{"formula": "triclinic CsLiGa₂S₂Cl₄", "sg": "P1, No. 1", "case": "(102̄)-oriented surface", "xc": "ML-DFT-r2SCAN", "surface energy [J m-2]": 0.22}